Estimates, from a fitted model

For each compound: ML-estimated highest zone-center phonon frequency [cm⁻¹]; ML-estimated Debye temperature [kelvin]
LaNO₄ = 1364, 343
CaYbSi4N7 = 1069, 693
La₂O₀.₀₄N₀.₉₆H₂.₃ [I4/mcm, no. 140] = 1075, 320
H₇SClO₁₀ = 3428, 302
MnCl₁.₆Br₀.₄ = 281, 208
Ce₂MnCoSiO₈ = 870, 432
lead(IV) sulfide [Pa3̄, no. 205] = 467, 201
AlF7Xe2 = 692, 209
SrCa₃Ta₂O₉ = 825, 446
BaSr₂TeO₆ = 733, 373
Y₂MnPbO₆ = 677, 388
AgSb(WO4)2 = 971, 275
BaMn3V4O14 = 919, 396
NiWSe₃ = 293, 216
Rb₃In₂I₉ = 172, 103
Gd2PBr3 = 266, 185
Ag₃ClS₃Te = 372, 147
TaGeP₂S₉ [P4/ncc, no. 130] = 629, 219
Cr₉Te₂ = 295, 341
Na₂Ag₄S₃ = 276, 205
Ba₂CrNiO₆ = 776, 365
KNaSi₉ = 524, 464
V₃AlS₂ = 445, 493
P0.92As0.08 = 503, 305